Estimates, from a fitted model

# ML-estimated incompressibility [GPa]; ML-estimated thermal conductivity k [W/m·K]; ML-estimated highest phonon frequency [cm^-1]; ML-estimated formation enthalpy [eV/atom]
Ge(Mo3Se4)2 is 55 1.66 338 -0.55
palladium bromide (PdBr4) is 14.6 1.69 280 -0.26
TlHoSe2 is 42.8 1.10 165 -1.51
MnP2Pd is 131 5.4 451 -0.45
Ge4Ir2O is 163 4.54 467 -0.57
Gd7Ni3 is 45.7 3.02 166 -0.26
barium manganese rubidium fluoride (BaMnRbF7) is 30.6 1.08 623 -3.22
erbium iron silicide (Er2FeSi3) is 112 2.41 404 -0.72
Al2Si0.935O4.4F1.6H0.408 is 155 7.0 1410 -3.37
intermetallic Ta0.33W0.67 is 281 62 246 -0.05
NiC4Au2N4 is 22.2 3.41 2294 0.38
Co2AsBrO4 is 63 3.10 832 -1.31
Fe2SeO4 is 88 2.74 837 -1.34
LiNSn is 50 6.2 615 -0.33
SbO2F is 64 11.1 891 -1.76
CuGe4BIr6 is 225 7.9 479 -0.25
Al2Cd3GaSi3P9 is 86 7.4 508 -0.41
barium technetium nitride (BaTcN3) is 67 5.2 943 -0.55
Er0.92Y0.08I3O9 (P2_1/c, monoclinic) is 41.1 1.21 815 -1.05
OBr is 8.9 2.15 718 -0.07
tin iridium oxide (SnIrO4) is 244 24.2 781 -1.37
silver bromide (Ag7Br3) is 51 12.3 152 -0.26
Ba2SiSe4 is 32.3 0.82 431 -1.70
Ba5Zn2Ge4P2O20 is 83 1.70 1036 -2.68